{"formula": "Sc2ZnO4 spinel", "case": "I atom occupying an O lattice site, in the growth that favours it most", "xc": "ML-r2SCAN with HSE06 band edges", "remark": "further charges may be stable", "formation energy for E_F in the middle of the band gap [eV]": 2.32}
{"formula": "Be4Mg3O7", "sg": "C2", "case": "Al atom occupying a Be lattice site", "xc": "an ML model of the study of a defect (r2SCAN, against HSE06's band edges, with one trapped carrier's self-interaction removed)", "remark": "further charges may be stable", "formation energy of the defect with the Fermi level at mid-gap, under growth conditions that favour it [eV]": -0.36}
{"formula": "TiInMgS4", "sg": "Imma", "case": "antisite In on the Mg sublattice, in the growth that favours it most", "xc": "ML-r2SCAN with HSE06 band edges", "remark": "further charges may be stable", "formation energy for E_F in the middle of the band gap [eV]": -0.30}
{"formula": "ScTaPt2Sn2", "sg": "Pmn21", "case": "Mo on Ta's site, in the growth that favours it most", "xc": "ML-r2SCAN with HSE06 band edges", "remark": "further charges may be stable", "formation energy for E_F in the middle of the band gap [eV]": 1.02}
{"formula": "AlInAg2Te4", "sg": "I-4", "case": "antisite In on the Al sublattice, in the growth that favours it most", "xc": "ML-r2SCAN+rVV10 with HSE06 band edges", "remark": "further charges may be stable", "formation energy for E_F in the middle of the band gap [eV]": 0.02}
{"formula": "HfEr2S5", "sg": "Pnma", "case": "Mg atom occupying an Er lattice site, in the growth that favours it most", "xc": "ML-r2SCAN with HSE06 band edges", "remark": "further charges may be stable", "formation energy for E_F in the middle of the band gap [eV]": 0.71}
{"formula": "NaBa3CaSiS4", "sg": "I-4", "case": "Rh on Ba's site, in the growth that favours it most", "xc": "ML-r2SCAN+rVV10 with HSE06 band edges", "remark": "further charges may be stable", "formation energy for E_F in the middle of the band gap [eV]": 2.82}
{"formula": "SnAl4O7", "sg": "Pmn21", "case": "Si atom occupying an Al lattice site, in the growth that favours it most", "xc": "ML-r2SCAN with HSE06 band edges", "remark": "further charges may be stable", "formation energy for E_F in the middle of the band gap [eV]": 0.25}
{"formula": "RbBS3", "sg": "P21/c", "case": "F atom occupying a S lattice site, in the growth that favours it most", "xc": "ML-r2SCAN with HSE06 band edges", "remark": "further charges may be stable", "formation energy for E_F in the middle of the band gap [eV]": 1.15}
{"formula": "AuInCaRb2I10", "sg": "R-3", "case": "Co atom occupying an Au lattice site, in the growth that favours it most", "xc": "ML-r2SCAN+rVV10 with HSE06 band edges", "remark": "further charges may be stable", "formation energy for E_F in the middle of the band gap [eV]": 0.64}
{"formula": "BiLuO3", "sg": "C2/c", "case": "C atom occupying a Bi lattice site, in the growth that favours it most", "xc": "ML-r2SCAN with HSE06 band edges", "remark": "further charges may be stable", "formation energy for E_F in the middle of the band gap [eV]": 2.76}
{"formula": "Hf3Sc4O12", "sg": "P-1", "case": "F at an interstitial site", "xc": "an ML model of the study of a defect (r2SCAN, against HSE06's band edges)", "remark": "further charges may be stable", "formation energy of the defect with the Fermi level at mid-gap, under growth conditions that favour it [eV]": 0.26}
{"formula": "BeHgSe2", "sg": "I-42d", "case": "Dy atom occupying a Hg lattice site, in the growth that favours it most", "xc": "ML-r2SCAN with HSE06 band edges", "remark": "further charges may be stable", "formation energy for E_F in the middle of the band gap [eV]": 1.14}
{"formula": "ordered Sc2Se2.25S0.75", "sg": "P-1", "case": "As atom occupying a Se lattice site", "xc": "an ML model of the study of a defect (r2SCAN+rVV10, against HSE06's band edges)", "remark": "further charges may be stable", "formation energy of the defect with the Fermi level at mid-gap, under growth conditions that favour it [eV]": 1.13}
{"formula": "Ca5Sb2O2", "sg": "Ima2", "case": "Co atom occupying a Sb lattice site", "xc": "an ML model of the study of a defect (r2SCAN+rVV10, against HSE06's band edges, with one trapped carrier's self-interaction removed)", "remark": "further charges may be stable", "formation energy of the defect with the Fermi level at mid-gap, under growth conditions that favour it [eV]": 1.64}
{"formula": "SnSc2Te4", "sg": "C2/m", "case": "antisite Te on the Sn sublattice, in the growth that favours it most", "xc": "ML-r2SCAN+rVV10 with HSE06 band edges", "remark": "further charges may be stable", "formation energy for E_F in the middle of the band gap [eV]": 1.07}
{"formula": "Zn2Mg5La2O11", "sg": "C2/c", "case": "Li at an interstitial site", "xc": "an ML model of the study of a defect (r2SCAN, against HSE06's band edges, with one trapped carrier's self-interaction removed)", "remark": "further charges may be stable", "formation energy of the defect with the Fermi level at mid-gap, under growth conditions that favour it [eV]": 0.94}
{"formula": "Al2Ca4Ge2O11", "sg": "C2", "case": "Sn atom occupying a Ge lattice site, in the growth that favours it most", "xc": "ML-r2SCAN with HSE06 band edges", "remark": "further charges may be stable", "formation energy for E_F in the middle of the band gap [eV]": 1.03}
{"formula": "HfCaN2", "sg": "R-3m", "case": "native Ca interstitial, in the growth that favours it most", "xc": "ML-r2SCAN with HSE06 band edges", "remark": "further charges may be stable", "formation energy for E_F in the middle of the band gap [eV]": 5.31}
{"formula": "BiSr2BaBr3", "sg": "P4/mmm", "case": "H at an interstitial site", "xc": "an ML model of the study of a defect (r2SCAN, against HSE06's band edges, with one trapped carrier's self-interaction removed)", "remark": "further charges may be stable", "formation energy of the defect with the Fermi level at mid-gap, under growth conditions that favour it [eV]": 1.04}
{"formula": "pirquitasite (SnZnAg2S4)", "sg": "I-4", "case": "Al atom occupying a Sn lattice site, in the growth that favours it most", "xc": "ML-r2SCAN+rVV10 with HSE06 band edges", "remark": "further charges may be stable", "formation energy for E_F in the middle of the band gap [eV]": 0.35}
{"formula": "Pt6NpCs3O9F13", "sg": "P-1", "case": "O vacancy defect, in the growth that favours it most", "xc": "ML-r2SCAN+rVV10 with HSE06 band edges", "remark": "further charges may be stable", "formation energy for E_F in the middle of the band gap [eV]": 1.50}
{"formula": "ordered Si0.75Ge0.25Se", "sg": "Pm", "case": "F atom occupying a Se lattice site, in the growth that favours it most", "xc": "ML-r2SCAN+rVV10 with HSE06 band edges", "remark": "further charges may be stable", "formation energy for E_F in the middle of the band gap [eV]": 1.50}
{"formula": "FeMn2O2", "sg": "P21/c", "case": "Mn vacancy defect, in the growth that favours it most", "xc": "ML-r2SCAN+rVV10 with HSE06 band edges", "remark": "further charges may be stable", "formation energy for E_F in the middle of the band gap [eV]": 0.85}
{"formula": "CaAl2Si2As2", "sg": "R-3m", "case": "interstitial F", "xc": "an ML model of the study of a defect (r2SCAN, against HSE06's band edges)", "remark": "further charges may be stable", "formation energy of the defect with the Fermi level at mid-gap, under growth conditions that favour it [eV]": 1.44}
{"formula": "SiSeS", "sg": "P21/c", "case": "Rh on Se's site, in the growth that favours it most", "xc": "ML-r2SCAN+rVV10 with HSE06 band edges", "remark": "further charges may be stable", "formation energy for E_F in the middle of the band gap [eV]": 2.43}
{"formula": "B8As7P", "sg": "F-43m", "case": "Gd atom occupying a B lattice site, in the growth that favours it most", "xc": "ML-r2SCAN+rVV10 with HSE06 band edges", "remark": "further charges may be stable", "formation energy for E_F in the middle of the band gap [eV]": 4.26}
{"formula": "AlCa3Na3P4", "sg": "P63mc", "case": "Mg atom occupying an Al lattice site", "xc": "an ML model of the study of a defect (r2SCAN, against HSE06's band edges, with one trapped carrier's self-interaction removed)", "remark": "further charges may be stable", "formation energy of the defect with the Fermi level at mid-gap, under growth conditions that favour it [eV]": 0.20}
{"formula": "NbYO4", "sg": "I41/a", "case": "La atom occupying an Y lattice site, in the growth that favours it most", "xc": "ML-r2SCAN with HSE06 band edges", "remark": "further charges may be stable", "formation energy for E_F in the middle of the band gap [eV]": 0.22}
{"formula": "SnBaTeO6", "sg": "P-31c", "case": "As atom occupying a Sn lattice site, in the growth that favours it most", "xc": "ML-r2SCAN with HSE06 band edges", "remark": "further charges may be stable", "formation energy for E_F in the middle of the band gap [eV]": -0.21}
{"formula": "Mg6Se5S", "sg": "C2/m", "case": "Li atom occupying a Mg lattice site, in the growth that favours it most", "xc": "ML-r2SCAN with HSE06 band edges", "remark": "further charges may be stable", "formation energy for E_F in the middle of the band gap [eV]": -0.33}
{"formula": "In2TeS2", "sg": "R3m", "case": "H on Te's site, in the growth that favours it most", "xc": "ML-r2SCAN+rVV10 with HSE06 band edges", "remark": "further charges may be stable", "formation energy for E_F in the middle of the band gap [eV]": 0.75}